{"compound": "Si–Ba–In–P–O glass (24.2 at.% Si, 6.9 at.% Ba, 4 at.% In, 1.1 at.% P and 63.9 at.% O)", "method": "ML-r2SCAN with HSE06's shift", "remark": "a learned potential made the glass; this method failed a lab check", "estimated Tauc bandgap Eg [eV]": 5.35}